Surrogate-model predictions

Compound; Method; Remark; Interface separation energy [J/m²]
Fd-3m Ge(110) on P21/m HfS3(001); ML-estimated r²SCAN+rVV10; -; 0.5
Cs₂O(0001) with a FeCo(110) overlayer; ML-estimated r²SCAN+rVV10; this method failed a lab check: work of separation; 0.6
P63/mmc Tc(10-11) on I4/mmm WSi2(101); ML-estimated r²SCAN+rVV10; -; 4.8
R-3 CaSnF6(01-12) on I41/amd TiO2(101); ML-estimated r²SCAN+rVV10; -; 0.7